{"formula": "Cs2O3", "sg": "Cmc2_1", "xc": "ML-r2SCAN+rVV10", "phonon free energy Fph(600 K) [meV per atom]": -171}
{"formula": "tetragonal Pt3Ge(101) on cubic MgPd(100)", "xc": "ML-r2SCAN+rVV10", "CPD [eV]": 1.0}
{"formula": "Pb2GeSe4", "sg": "R3m", "xc": "ML-r2SCAN+rVV10 and r2SCAN", "maximum longitudinal piezoelectric coefficient e33* [C/m²]": 1.1}
{"formula": "Sc4FS", "sg": "C2/m", "xc": "ML-r2SCAN meta-GGA", "energy of the lowest plasmon mode [eV]": 14}